Crystal & Theory & Remark & Electron Schottky barrier [eV] \\
\hline
Rh2Si on GaP(110) & ML-r²SCAN with HSE06 band edges & this method failed a lab check & 1.2 \\
interface between Pt3Te4 and SiGe(100) & ML-r²SCAN with HSE06 band edges & this method failed a lab check & 0.8 \\
TiB on BP(110) & ML-r²SCAN with HSE06 band edges & this method failed a lab check & 1.3 \\
interface between V3Pd and SiGe(110) & ML-r²SCAN with HSE06 band edges & this method failed a lab check & 0.6 \\
interface between Pd3B and Ga2AsSb(110) & ML-r²SCAN with HSE06 band edges & this method failed a lab check & 0.2 \\
Zr5Ge3 on ZnO(0001) & ML-r²SCAN with HSE06 band edges & this method failed a lab check & -0.8 \\
interface between ScAl3 and ZnO(000-1) & ML-r²SCAN with HSE06 band edges & this method failed a lab check & -0.1 \\
interface between ScGe and diamond(100) & ML-r²SCAN with HSE06 band edges & this method failed a lab check & 4.0 \\
V2AlC on c-BN(110) & ML-r²SCAN with HSE06 band edges & this method failed a lab check & 3.1 \\
interface between Ti5Sn3 and SiGe(100) & ML-r²SCAN with HSE06 band edges & this method failed a lab check & 0.6 \\
interface between MgPd and 3C-SiC(100) & ML-r²SCAN with HSE06 band edges & this method failed a lab check & 0.6 \\
interface between CuZn and diamond(110) & ML-r²SCAN with HSE06 band edges & this method failed a lab check & 4.2 \\
interface between Hf2Si and InP(110) & ML-r²SCAN with HSE06 band edges & this method failed a lab check & 0.3 \\
interface between Y2Au and GaN(0001) & ML-r²SCAN with HSE06 band edges & this method failed a lab check & 0.9 \\
HfGe on 3C-SiC(001) & ML-r²SCAN with HSE06 band edges & this method failed a lab check & 0.4 \\
interface between Ca2N and InGaP2(001) & ML-r²SCAN with HSE06 band edges & this method failed a lab check & 0.6 \\
interface between RhTe and Si(111) & ML-r²SCAN with HSE06 band edges & this method failed a lab check & 0.5 \\
interface between Lu5Si3 and 3C-SiC(100) & ML-r²SCAN with HSE06 band edges & this method failed a lab check & 0.3 \\
interface between MgAg and Si(100) & ML-r²SCAN with HSE06 band edges & this method failed a lab check & 0.4 \\
interface between Co and AlGaN2(000-1) & ML-r²SCAN with HSE06 band edges & this method failed a lab check & 2.1 \\
interface between MoPt2Si3 and c-BN(110) & ML-r²SCAN with HSE06 band edges & this method failed a lab check & 2.8 \\
interface between NbRh and AlGaSb2(001) & ML-r²SCAN with HSE06 band edges & this method failed a lab check & 0.5 \\
interface between RhTe and AlN(0001) & ML-r²SCAN with HSE06 band edges & this method failed a lab check & 1.8 \\
interface between ZrB2 and In2AsP(001) & ML-r²SCAN with HSE06 band edges & this method failed a lab check & 0.0 \\